Estimates, from a fitted model

Columns: ML-estimated κ_L [W/(m K)]; ML-estimated tensile modulus [GPa]; ML-estimated highest optical phonon frequency [cm^-1]; ML-estimated Debye temperature [K]; ML-estimated formation enthalpy per atom [eV/atom]
potassium bismuth sulfide K₃BiS is 0.55 22.7 217 170 -0.86
ordered SnTe₀.₅Se₀.₅ is 0.85 44.1 118 180 -0.36
lutetium vanadium germanide LuV₆Ge₆ is 7.0 251 353 500 -0.44
Ba₄Tl₄Se₉S is 0.464 37.0 288 150 -1.17
Mn₀.₃₈Pb₀.₁₂₉Al₀.₃₀₁Sb₂.₁₉Te₄ is 0.59 47.1 209 170 -0.23
CeInSbP is 2.87 77 279 230 -0.87
bismuth rhodium oxide BiRhO is 6.0 153 431 270 -0.74
gold iridium antimonide Au₀.₉₉Ir₀.₀₁Sb₂ is 1.94 82 149 190 -0.06
Hf0.729Zr0.081NiSb is 3.25 159 253 320 -0.66
V₀.₈ZnAgP₀.₂O₄ is 1.23 69 981 310 -1.79
Er-Al-Mo compound ErAl₇Mo₃ is 6.9 221 414 490 -0.36
Na3PrSb2 is 1.40 52 194 240 -0.78
Pb₀.₆₂Ge₀.₃₈O is 2.58 63 604 240 -1.35
copper palladium selenide Cu₂PdSe₂ is 1.45 57 240 200 -0.26
barium iridium telluride BaIr₂Te₂ is 2.24 63 202 160 -0.58
indium silver sulfide In₇Ag₃S₁₂ is 1.64 51 337 220 -0.63
Dy₆ZnGe₂Se₁₄ is 0.87 74 271 230 -1.53
TaCoGe is 13.6 280 313 410 -0.45
CoSi0.98Ge0.02 is 9.1 289 434 620 -0.48
Cu₂HgPS₄ (space group I-42m) is 0.95 74 509 270 -0.37
YMg₃Cd₂Ge₂As₇ is 1.89 75 312 270 -0.51
zirconium cobalt oxide ZrCoO is 15.7 246 469 480 -1.84
cesium aluminum sulfide CsAlS₂ is 1.38 25.2 519 190 -1.60
nickel tin antimonide NiSnSb₂ is 3.45 103 210 240 -0.24
Pt0.2Pd0.8Sn0.85Sb0.12Bi0.035 is 1.21 106 213 220 -0.54
TbTe2Se is 2.60 62 193 180 -1.20
Cu₀.₀₁Bi₁.₉₆Sb₀.₀₄Te₂Se is 0.84 48.4 152 160 -0.21
barium iron osmium antimonide Ba₀.₉₂Fe₃.₇₆Os₀.₂₄Sb₁₂.₀₄ (space group Im-3) is 1.75 129 249 290 -0.20
SiAgTe₃ is 0.75 32.4 456 160 -0.17
barium sodium antimonide BaNa₂Sb₂ (space group P-3m1) is 1.17 42.5 188 210 -0.78
TiCo2P is 10.5 255 374 490 -0.80
barium ruthenium nickel antimonide Ba₀.₉₂Ru₃.₆Ni₀.₄Sb₁₂.₀₄ is 1.82 128 244 260 -0.32